Machine-learning estimates, not calculations

crystal & case & functional & complex binding energy (neutral pair from neutral constituents, > 0 is attractive) [eV] \\
\hline
zinc blende SiC & complex formed by beryllium at the silicon position and tin at the carbon position & ML-predicted HSE06 & 3.28 \\